Machine-learning estimates for possibly hypothetical materials (not calculations).

At the ML-DD-RSH-CAM level, C substituting for N in SrMg3TiN4 (I4_1/a) (remark: further charges may be stable) shows an E_CBM - E(0/+) of 3.06 eV.
According to ML-r2SCAN+U+rVV10 shifted to the HSE06 gap, KTl2MnCl5 (C2) has an Abbe value of 23.7.
At the ML-r²SCAN level, Cu2MnHfS4 (I-42m) shows a Poisson ratio of 0.387.
At the ML-r²SCAN level, Sr2IrCuC (P4/mmm) shows an E_coh per atom of 4.57 eV atom⁻¹.
According to ML-r2SCAN + SOC, LaGeF7 (P2_1) has an energy separation of the spin-split conduction bands of 2.1 meV.
According to ML-r²SCAN, a neutral C vacancy in beta-Mn-type W3Al2C (μ_C at the C-rich limit) has a defect formation energy without geometry optimisation of 0.76 eV.
According to ML-r2SCAN+U, tavorite-type LiNi(SO4)F has a m*_DOS,h of 8.9 m_e.
According to ML-r²SCAN, K4GeO3(NH2)2 (P2_1/c) has a C12 of 20 GPa.
At the ML-r2SCAN+rVV10 level, Tb2LuMnBi5 (P-3m1) shows a mass per unit volume of 10.3 g/cm^3.
According to ML-r²SCAN, Sr3Zn4Ge2 (C2/m) (remark: probably metallic, and in good metals electrons carry most of the heat) has a minimum phonon thermal conductivity of 0.596 W/(m K).
At the ML-r2SCAN+rVV10 with HSE06 band edges level, a film of Pt(100) on tetragonal GeO2(100) (remark: this method failed a lab check) shows a ΦBp of 3.45 eV.
At the ML-r2SCAN shifted to the HSE06 gap level, Ba6N3IBr2 (P-3m1) shows a Δn(589 nm) of 0.0194.
At the ML-r²SCAN level, Y4Mg15Cu4Si4 (Fmm2) shows a reflectance (λ = 633 nm) of 61.7 %.
At the ML-r²SCAN level, Li3SbO3 (Pna2_1) shows a vibrational free energy at 600 K of -35 meV atom⁻¹.
At the ML-r²SCAN level, Ca6YRh(BO3)6 (R-3) (evaluated at temperature T = 300 K) shows a thermal diffusivity of the lattice of 0.90 mm²/s.
According to ML-r2SCAN+U, BaTiO2(O2) (P4bm) has a vibrational free energy at 600 K of -71 meV atom⁻¹.